Q: What does ML-r2SCAN+rVV10 with HSE06 band edges give for a film of CdBr2(0001) (P6_3mc) on BN(110) (F-43m)?
A: The valence band offset Ev(film) − Ev(substrate) is 0.0 eV.

Q: What does an ML model of a dielectric-dependent hybrid + SOC give for the junction between Sr0.5Pb0.5TiO3 and CaSnO3, (001) orientation, at the in-plane lattice constant of SrSn0.25Ti0.75O3 (remark: this method failed a lab check)?
A: The conduction band offset Ec(second layer) − Ec(first layer) is 0.6 eV.

Task: estimate the ML-r2SCAN result for melt-quenched amorphous In0.61P0.39Ox (remark: a learned potential made the glass).
Answer: εs 11

Q: What does ML-r2SCAN+rVV10 give for the TiSe2–PdSe2 monolayer interface?
A: The unrelaxed work of separation W_sep is 0.3 J m-2.

Task: estimate the ML-r2SCAN result for a neutral Se vacancy in CdLu2ZrSe6 [Cmmm] (Se-rich).
Answer: defect formation enthalpy ΔHf 3.2 eV

Q: What does ML-r2SCAN+rVV10 with HSE06 band edges give for the Cu(110)–ZrNCl monolayer interface (remark: this method failed a lab check)?
A: The electron Schottky barrier is 0.1 eV.

Q: What does ML-r2SCAN give for the (0001) surface plane of Cr2CsS4 [R-3m]?
A: The workfunction is 2.3 eV.

Q: What does ML-r2SCAN+rVV10 give for Ac3Ba4Te8Y [R-3m]?
A: The shear modulus is 23 GPa.